Surrogate-model predictions

Formula & Theory & Remark & Interfacial work of separation [J/m2] \\
\hline
potassium chloride (110) (rock salt structure) with an AgMg (110) overlayer & ML-predicted r2SCAN+rVV10 & this method failed a lab check: a work of adhesion's change between two substrates & 0.37 \\
dinickel germanide (001) [Pnma]/Hf2Ge (211) [I4/mcm] & ML-predicted r2SCAN+rVV10 & - & 3.87 \\